Estimated by a model fitted to DFT

- La2Pd2O5(110) [P4_2/m] on a NiF2(101) [P4_2/mnm] substrate: ML-predicted r2SCAN+rVV10 work of separation 1.56 J/m²
- LaMg3(110) [Fm-3m] on an In(101) [I4/mmm] substrate: ML-predicted r2SCAN+rVV10 work of separation 1.68 J/m²
- F-43m GaSb(100) on I-42m Cu2CdSnTe4(001): ML-predicted r2SCAN+rVV10 work of separation 1.24 J/m²
- NiBr2(0001) [R-3m] on a ZnO(0001)B [P6_3mc] substrate: ML-predicted r2SCAN+rVV10 work of separation 0.47 J/m²
- NiAl(110) deposited on KCl(110) (rock salt structure): ML-predicted r2SCAN+rVV10 (remark: this method failed a lab check: a work of adhesion's change between two substrates) work of separation 0.39 J/m²
- PtGe(001) [Pnma] on a Sr3V2O8(01-12) [R-3m] substrate: ML-predicted r2SCAN+rVV10 (remark: this method failed a lab check: work of separation) work of separation 0.97 J/m²
- Fd-3m YPt2(100) on I-4 Cu2ZnSnS4(100): ML-predicted r2SCAN+rVV10 (remark: this method failed a lab check: work of separation) work of separation 2.99 J/m²
- V(110) [Im-3m] on a Hf2Te(100) [C2/m] substrate: ML-predicted r2SCAN+rVV10 work of separation 2.81 J/m²